Estimates for ideal, clean interfaces

With ML-r²SCAN+rVV10, we obtain for FeB-type ZrGe(001)/trigonal La2O3(01-11) (remark: this method failed a lab check: work of separation) an interface separation energy of 1.68 J m⁻².
Calculations on Fd-3m LaNi2(100) on P6/mmm ScB2(11-20) with ML-r²SCAN+rVV10 yield an interface separation energy of 3.49 J m⁻².
With ML-r²SCAN+rVV10, we obtain for hexagonal ScB2(0001)/monoclinic LaVO4(010) (remark: this method failed a lab check: work of separation) an interface separation energy of 2.8 J m⁻².
Calculations on α-MoB(001)/trigonal IrGe4(0001) with ML-r²SCAN+rVV10 yield an interface separation energy of 2.81 J m⁻².
With ML-r²SCAN+rVV10, we obtain for fcc Co(100)/monoclinic Y2Si2O7(010) (remark: this method failed a lab check: work of separation) an interface separation energy of 0.65 J m⁻².
Calculations on I41/amd Zr9S2(001) on Fm-3m TaN(100) with ML-r²SCAN+rVV10 yield an interface separation energy of 3.18 J m⁻².
Calculations on rock-salt KF(100)/hexagonal GaS(0001) with ML-r²SCAN+rVV10 yield an interface separation energy of 0.2 J m⁻².
Calculations on R32 Ni3Se2(10-11) on P4/mbm Mo3B2(201) with ML-r²SCAN+rVV10 yield an interface separation energy of 2.38 J m⁻².